Surrogate-model predictions

Task: estimate the ML-predicted HSE06 result for the H interstitial complexed with a substitutional Be impurity at the Mo site in 2H-molybdenum disulfide (space group P6₃/mmc).
Answer: pairing energy for Be_Mo′′ + Hᵢ• → (Be_Mo–Hᵢ)′ (isolated defects minus complex) 1.75 eV

Q: What does ML-r2SCAN give for Cl diffusing interstitially in cubic magnesium oxide (space group Fm3̄m) (rock-salt, q=+1)?
A: The migration barrier is 1.43 eV.

Q: What does surrogate r2SCAN give for Ca diffusing interstitially in tetragonal zirconia (space group P4₂/nmc) (tetragonal, q=+2)?
A: The migration barrier is 1.68 eV.

Task: estimate the ML-estimated HSE06 result for a substitutional W impurity at the Ga site complexed with a substitutional B impurity at the Ga site in zinc-blende gallium arsenide.
Answer: pairing energy for B_Ga× + W_Ga× → (B_Ga–W_Ga)× (isolated defects minus complex) 0.06 eV